* SrHfO$_3$/PbHfO$_3$ heterojunction grown on LaInO$_3$(001): an ML model of a dielectric-dependent hybrid + spin-orbit coupling (remark: this method failed a lab check) hole barrier from the first layer into the second -1.2 eV
* Ba$_{0.5}$Sr$_{0.5}$TiO$_3$/CaHf$_{0.25}$Sn$_{0.75}$O$_3$ heterojunction grown on GdScO$_3$(001): an ML model of a dielectric-dependent hybrid + spin-orbit coupling (remark: this method failed a lab check) hole barrier from the first layer into the second 1.1 eV